Estimated by a model fitted to DFT

tetragonal YSi2(101) deposited on B2 HoMg(100) by ML-predicted r²SCAN+rVV10 → W_sep 2.71 J/m2
tetragonal TeO2(101) deposited on rhombohedral Ba3As2O8(0001) by ML-predicted r²SCAN+rVV10 → W_sep 0.55 J/m2
Fm-3m LaTe(100) on R32 Ni3S2(10-11) by ML-predicted r²SCAN+rVV10 → W_sep 1.63 J/m2
rhombohedral Ti8C5(01-12) deposited on cubic ScNiSb(100) by ML-predicted r²SCAN+rVV10 (remark: this method failed a lab check: work of separation) → W_sep 2.4 J/m2